| compound | theory | remark | ΔE$_f$ [eV/atom] |
|---|---|---|---|
| Al–Ba–O glass (35.4 at.% Al, 5.8 at.% Ba and 58.8 at.% O) | ML-r²SCAN+rVV10 | a learned potential made the glass | -3.26 |
| Hf–Al–Ga–Y–O–N glass (16.8 at.% Hf, 10.7 at.% Al, 7 at.% Ga, 6.6 at.% Y, 37.2 at.% O and 21.8 at.% N) | ML-r²SCAN+rVV10 | a learned potential made the glass | -2.61 |
| AsSbTeSe glass (atomic ratio As:Sb:Te:Se = 17:30:21:32) | ML-r²SCAN+rVV10 | a learned potential made the glass | -0.05 |
| amorphous Si66Mg17B13Hf4 oxynitride with 76% N | ML-r²SCAN+rVV10 | a learned potential made the glass | -1.51 |
| amorphous Si76H24 at 1.873 g/cm³ | ML-r²SCAN+rVV10 | a learned potential made the glass | 0.23 |
| Hf–Zr–Y–Ti–O glass (20 at.% Hf, 8.5 at.% Zr, 3.4 at.% Y, 2 at.% Ti and 66.1 at.% O) | ML-r²SCAN+rVV10 | a learned potential made the glass | -3.71 |
| amorphous Te51S49 | ML-r²SCAN+rVV10 | a learned potential made the glass | 0.11 |
| GeSiTeSe glass (atomic ratio Ge:Si:Te:Se = 6:33:6:55) | ML-r²SCAN+rVV10 | a learned potential made the glass | -0.30 |